Estimated by a model fitted to DFT

Q: What does ML-HSE06 give for a manganese interstitial defect complexed with a germanium substitutional in Si?
A: The binding energy E$_b$ (energy cost of separating the pair) for Ge$_{\mathrm{Si}}$ (q = 0) + Mn$_{\mathrm{i}}$ (q = +2) -> (Ge$_{\mathrm{Si}}$-Mn$_{\mathrm{i}}$) (q = +2) is -0.01 eV.

Q: What does ML-HSE06 give for a nickel interstitial defect complexed with fluorine at the carbon position in 4H-SiC?
A: The binding energy E$_b$ (energy cost of separating the pair) for F$_{\mathrm{C}}$ (q = +1) + Ni$_{\mathrm{i}}$ (q = +1) -> (F$_{\mathrm{C}}$-Ni$_{\mathrm{i}}$) (q = +2) is 1.18 eV.

Q: What does estimated HSE06 give for phosphorus at the selenium position complexed with nitrogen at the selenium position in 2H-WSe$_2$?
A: The binding energy E$_b$ (energy cost of separating the pair) for E$_F$ at the CBM is -0.21 eV.

Q: What does ML-HSE06 give for Ca on Al's site next to interstitial Li in wurtzite AlN (P63mc)?
A: The binding energy E$_b$ (energy cost of separating the pair) for E$_F$ at the VBM is 0.03 eV.

Task: estimate the estimated HSE06 result for tungsten at the gallium position complexed with phosphorus at the nitrogen position in GaN.
Answer: binding energy E$_b$ (energy cost of separating the pair) for P$_{\mathrm{N}}$ (q = 0) + W$_{\mathrm{Ga}}$ (q = +3) -> (P$_{\mathrm{N}}$-W$_{\mathrm{Ga}}$) (q = +3) 0.23 eV

Task: estimate the surrogate HSE06 result for yttrium at the hafnium position complexed with calcium at the zirconium position in ZrHfO$_4$ (Pc) (ordered alloy).
Answer: binding energy E$_b$ (energy cost of separating the pair) for Fermi level at the host's own trapped hole's level 0.77 eV

Task: estimate the estimated HSE06 result for carbon at the oxygen position complexed with boron at the lanthanum position in hexagonal La$_2$O$_3$.
Answer: binding energy E$_b$ (energy cost of separating the pair) for B$_{\mathrm{La}}$ (q = 0) + C$_{\mathrm{O}}$ (q = -2) -> (B$_{\mathrm{La}}$-C$_{\mathrm{O}}$) (q = -2) 1.46 eV

Task: estimate the estimated HSE06 result for a vanadium interstitial defect complexed with scandium at the aluminum position in θ-Al$_2$O$_3$.
Answer: binding energy E$_b$ (energy cost of separating the pair) for Sc$_{\mathrm{Al}}$ (q = 0) + vanadium$_{\mathrm{i}}$ (q = +1) -> (Sc$_{\mathrm{Al}}$-vanadium$_{\mathrm{i}}$) (q = +1) 0.26 eV

Q: What does ML-predicted HSE06 give for a vacant arsenic site complexed with calcium at the gallium position in GaAs?
A: The binding energy E$_b$ (energy cost of separating the pair) for Ca$_{\mathrm{Ga}}$ (q = -1) + Va$_{\mathrm{As}}$ (q = +1) -> (Ca$_{\mathrm{Ga}}$-Va$_{\mathrm{As}}$) (q = 0) is 1.2 eV.

Task: estimate the ML-predicted HSE06 result for tellurium at the oxygen position complexed with arsenic at the silicon position in alpha-quartz SiO$_2$.
Answer: binding energy E$_b$ (energy cost of separating the pair) for As$_{\mathrm{Si}}$ (q = +1) + Te$_{\mathrm{O}}$ (q = 0) -> (As$_{\mathrm{Si}}$-Te$_{\mathrm{O}}$) (q = +1) 1.39 eV

Q: What does surrogate HSE06 give for N on O's site next to Zn on Zr's site in monoclinic ZrO2 (P21/c)?
A: The binding energy E$_b$ (energy cost of separating the pair) for N$_{\mathrm{O}}$ (q = +3) + Zn$_{\mathrm{Zr}}$ (q = -2) -> (N$_{\mathrm{O}}$-Zn$_{\mathrm{Zr}}$) (q = +1) is 2.94 eV.

Task: estimate the ML-estimated HSE06 result for scandium at the indium position complexed with a phosphorus antisite on the indium site in InP.
Answer: binding energy E$_b$ (energy cost of separating the pair) for E$_F$ at the VBM 0.04 eV

Q: What does ML-HSE06 give for the oxygen self-interstitial complexed with phosphorus at the oxygen position in bixbyite Y$_2$O$_3$?
A: The binding energy E$_b$ (energy cost of separating the pair) for P$_{\mathrm{O}}$ (q = +3) + O$_{\mathrm{i}}$ (q = -2) -> (P$_{\mathrm{O}}$-O$_{\mathrm{i}}$) (q = +1) is 4.08 eV.

Task: estimate the ML-estimated HSE06 result for the oxygen self-interstitial complexed with tantalum at the zinc position in ZnGaInO$_4$ (P2/m) (ordered alloy).
Answer: binding energy E$_b$ (energy cost of separating the pair) for E$_F$ at midgap 0.33 eV

Q: What does surrogate HSE06 give for strontium at the lanthanum position complexed with tin at the aluminum position in rhombohedral AlLaO$_3$ (R-3c)?
A: The binding energy E$_b$ (energy cost of separating the pair) for Sn$_{\mathrm{Al}}$ (q = +1) + Sr$_{\mathrm{La}}$ (q = -1) -> (Sn$_{\mathrm{Al}}$-Sr$_{\mathrm{La}}$) (q = 0) is 0.16 eV.

Q: What does surrogate HSE06 give for niobium at the indium position complexed with fluorine at the oxygen position in bixbyite In$_2$O$_3$?
A: The binding energy E$_b$ (energy cost of separating the pair) for F$_{\mathrm{O}}$ (q = +1) + Nb$_{\mathrm{In}}$ (q = +2) -> (F$_{\mathrm{O}}$-Nb$_{\mathrm{In}}$) (q = +3) is -0.78 eV.